Machine-learning estimates, not calculations

diamond cubic silicon in Fd-3m, No. 227, Cu_i-Li_i / surrogate HSE06 hybrid DFT / association energy (isolated defects minus complex) for (Cu_i–Li_i)^2+ formed from Cu_i^1+ + Li_i^1+ -0.23 eV